Estimates, from a fitted model

Columns: ML-estimated fundamental band gap [electron volts]; ML-estimated Young's modulus [gigapascals]; ML-estimated volume per atom [Å³]
BaCuTeH, 2.12 62 23.1
Rb2SnPd3Se6, 1.24 28.4 27.3
Cu<sub>4</sub>HgZn<sub>0.7</sub>Mn<sub>0.3</sub>Sn<sub>2</sub>S<sub>8</sub>, 1.18 67 20.7
KBSe<sub>2</sub> (I-42d), 2.85 19.8 26.8
K0.25Rb0.75Ge2P3, 1.56 51 25.1
Mg2SeS, 4.67 105 19.43
MnSiO<sub>0.1</sub>N<sub>1.9</sub>, 3.56 222 11.05
NaLa6OsS12, 1.38 73 23.5
RbB<sub>3</sub>P<sub>2</sub>S<sub>10</sub>, 3.45 27.1 22.4
BiSeBr0.99F0.01, 1.48 29.0 29.0
Gd<sub>1.6</sub>Sm<sub>0.4</sub>SO<sub>2</sub>, 4.39 154 17.27
ReSr<sub>2</sub>O<sub>4</sub>, 0.95 180 13.91
In2Zn2Se5 (R3m), 2.04 49.6 25.5
KCu<sub>1.29</sub>Ag<sub>1.71</sub>S<sub>2</sub>, 1.21 42.5 20.6
CrAlO<sub>3</sub>, 3.65 351 9.02
GaTb<sub>4</sub>SbSe<sub>9</sub>, 1.51 71 24.6
ScGaS<sub>3</sub>, 2.57 63 21.9
Er<sub>0.29</sub>Lu<sub>0.71</sub>Br<sub>3</sub> (R-3), 5.10 24.8 33.1
Sr<sub>6</sub>Cs<sub>4</sub>Ge<sub>4</sub>In<sub>2</sub>S<sub>19</sub>, 3.18 40.1 27.7
Nb<sub>3</sub>DyNa<sub>9</sub>BrO<sub>13</sub>, 4.22 85 14.30
Y<sub>0.9</sub>Gd<sub>0.1</sub>Cl<sub>3</sub>, 6.00 28.0 29.4
BeSiP2, 2.02 175 16.54
BiCrO4, 1.47 85 13.92
CuScTeSe, 0.74 70 23.1
Al<sub>3</sub>SiAg<sub>3</sub>O<sub>8</sub>, 3.52 111 13.03
Ba<sub>0.97</sub>Sr<sub>0.03</sub>SnO<sub>3</sub>, 3.25 248 13.88
Nd<sub>3</sub>BS<sub>3</sub>O<sub>3</sub>, 2.55 109 17.70
CoPrNO (P4/nmm), 0.82 159 13.62
ZnSrSeO, 3.07 78 20.7
Bi<sub>4</sub>I<sub>2</sub>S<sub>5</sub>, 1.32 37.1 27.9
Pt<sub>0.96</sub>Mn<sub>0.04</sub>O, 1.00 132 12.24
lithium persulfide, 2.21 49.6 16.98